# A fitted model's guesses (not simulated directly)

Compound, Symmetry, System, Method, Remark, Result
"crystalline W₃Ir on a HfO₂ substrate, with 2 interfacial O atoms per nm²", -, -, ML-DFT (r2SCAN), a learned potential made the glass, unrelaxed work of separation 3.08 J m⁻²
Sn (101)/monolayer MoSi₂N₄, -, -, ML-r²SCAN+rVV10, -, unrelaxed work of separation W_sep 0.29 J m⁻²
LiBa₂CuP₂, #187, -, ML-DFT (r2SCAN), -, mean κ_lat at 300 K with no phonon–isotope scattering (r2SCAN phonon BTE) 2.83 W m-1 K-1
Au₂Pb contact on 6H-SiC (0001̄), -, -, ML-r²SCAN with HSE06 band edges, this method failed a lab check, Schottky barrier to the conduction band 1.15 eV
amorphous tantalum silicon titanium oxide (Ta₀.₅₄Si₀.₃₉Ti₀.₀₇O₂.₂₇), -, -, ML-DFT (r2SCAN), a learned potential made the glass, formation energy per atom -2.93 eV atom⁻¹
PtO(SeO₄), #14, -, ML-hybrid DFT (HSE06), -, estimated band gap 2.44 eV
film of CdS (110) (F4̄3m) on NaBr (110) (Fm3̄m), -, -, ML-r²SCAN+rVV10 with HSE06 band edges, -, VBO (CdS relative to NaBr) 1.22 eV
GaGeSe₃(130) surface, #72, from the bulk band edges, ML-hybrid DFT (HSE06), -, ionization potential 6.05 eV
Cs₂Li₂TiS₄, #132, -, ML-hybrid DFT (HSE06), -, estimated band gap 3.37 eV
SrMg₂Bi₂(101) surface, #139, from the bulk band edges, ML-r²SCAN+rVV10, -, ionization potential 3.58 eV
YPtBi₂, #129, -, ML-DFT (r2SCAN), -, ρ(300 K) 52 μΩ·cm
WGa on amorphous Al2O3, -, -, ML-DFT (r2SCAN), a learned potential made the glass; this method failed a lab check, WF_eff 4.14 eV
gold, -, dilute-limit As incorporation, ML-DFT (r2SCAN), -, E_sol relative to the pure solute element 0.94 eV
MgAg5PdF13, I4mm, -, ML-DFT (r2SCAN), -, estimated band gap 0.00 eV
Hf₀.₈Al₀.₂O₁.₁₆N₀.₅ on a 4H-SiC substrate, -, -, ML-r²SCAN with hybrid band edges, a learned potential made the glass; this method failed a lab check, conduction-band offset ΔE_c (Hf₀.₈Al₀.₂O₁.₁₆N₀.₅ relative to 4H-SiC) 0.29 eV
amorphous germanium aluminum oxide (Ge₀.₆₁Al₀.₃₉O₁.₈₀₅), -, -, ML-hybrid DFT (HSE06), a learned potential made the glass, estimated band gap (tail states included) 4.73 eV